Machine-learning estimates, not calculations

Q: What does surrogate r²SCAN+rVV10 give for Cmcm YGe3(021) on R-3m Bi2Se3(0001) (remark: this method failed a lab check: work of separation)?
A: The work of interfacial separation is 0.51 J/m2.